Machine-learning estimates for possibly hypothetical materials

ML-DFT-r2SCAN run on LaTe on H-terminated diamond(110) finished: specific interface energy γ_i = -0.34 J/m²
ML-r2SCAN+U on a learned potential's paths run on Na₁₄Fe₂O₉ [P3̄], interstitial Na diffusion, ion charge: 1, path: the easiest finished: E_mig = 0.58 eV
ML-HSE06 + spin-orbit coupling run on Si0.125Ge0.875/Si0.5Ge0.5 on Si0.75Ge0.25(001) (remark: this method failed a lab check) finished: valence-band edge of the first layer above that of the second layer = 0.41 eV
ML-r2SCAN+rVV10 run on FrS₃ [P2₁/m], (100)-oriented surface finished: surface energy γ = 0.23 J/m²
ML-DD-RSH-CAM run on Mn₃InSn₂GeAs₃P₂ [R3], missing P atom (remark: further charges may be stable) finished: (0/-) defect level above the top of the valence band = 0.45 eV
ML-r2SCAN+rVV10 run on TaFe₂S₆ [C2/m] finished: estimated bandgap = 0.00 eV
ML-r2SCAN+rVV10 run on CoAl(110) in contact with LiNbO₃(112̄0) (remark: this method failed a lab check) finished: work of interfacial separation per unit area = 1.38 J/m²
an ML model of a dielectric-dependent hybrid + spin-orbit coupling run on Y₀.₅Bi₀.₅ScO₃/NaTa₀.₅Sb₀.₅O₃ grown on Ba₀.₅Sr₀.₅TiO₃(001) (remark: this method failed a lab check) finished: valence-band edge of the first layer above that of the second layer = 1.38 eV
ML-r2SCAN with HSE06's shift run on a-Sn₀.₅₁Zr₀.₃₆Mg₀.₁₃O₁.₈₇ (remark: a learned potential made the glass; this method failed a lab check) finished: estimated E_Tauc = 3.66 eV
ML-r2SCAN+rVV10 run on Te₂S₃F [P1̄] finished: formation energy from the elements = -0.34 eV/atom
ML-r2SCAN+U run on NaCo(HPO₄)₂ [C2/c] finished: estimated bandgap = 2.50 eV
ML-r2SCAN+rVV10 run on UV₂SeS₈ [I4̄2m] finished: estimated bandgap = 0.15 eV